These calculated values have been blurred a little, so none is exact

monoclinic ZrO2, Ga atom occupying a Zr site paired with Nb replacing a Zr atom / approximate HSE06 / fixed-charge binding energy for Ga_Zr(-1) + Nb_Zr(-1) → Ga_Zr–Nb_Zr(-2): 0.25 eV
wurtzite GaN, Zn-on-Ga substitution immediately neighbouring the F interstitial / approximate HSE06 (remark: Zn_Ga–F_i can rearrange into a lower defect; F_i can rearrange into a lower defect) / binding energy (positive if they attract) (Fermi level at mid-gap): -0.2 eV